Formula & Space group & System & Functional & Remark & Result \\
\hline
Sr2TeSe4 & C2/c & (021) surface & ML-r²SCAN+rVV10 & - & surface energy 0.44 J/m2 \\
crystalline Nb$_3$TiN$_4$ on top of a-HfO$_2$ & - & - & ML-r²SCAN & a learned potential made the glass; this method failed a lab check & gate electrode EWF 3.70 eV \\
3C-SiC(100) contacted by YAs & - & - & ML-r²SCAN with HSE06 band edges & this method failed a lab check & n-type SBH 0.55 eV \\
InSnSiAs & P1 & - & ML-r²SCAN+rVV10 & without LO-TO splitting & highest Γ-point phonon frequency 373 cm-1 \\
AcY7O12 & I212121 & neutral Ac vacancy, Ac-rich & ML-r²SCAN & - & formation enthalpy 12.74 eV \\
Pd$_4$TaTe$_4$ & I4/m, No. 87 & (110)-oriented surface & ML-r²SCAN & - & workfunction 4.60 eV \\
BaSr$_2$(AsO$_4$)$_2$ & R$\bar{3}$m, No. 166 & (01$\bar{1}$2)-oriented surface, from the bulk band edges & ML-HSE & - & ionization energy 7.42 eV \\
interface of Cd$_{0.9375}$Zn$_{0.0625}$Se with InP$_{0.25}$As$_{0.75}$ on AlAs$_{0.375}$Sb$_{0.625}$(001) & - & - & ML-HSE06 + spin-orbit coupling & this method failed a lab check & ΔE$_v$ (Zn$_{0.0625}$Cd$_{0.9375}$Se relative to InAs$_{0.75}$P$_{0.25}$) -0.70 eV \\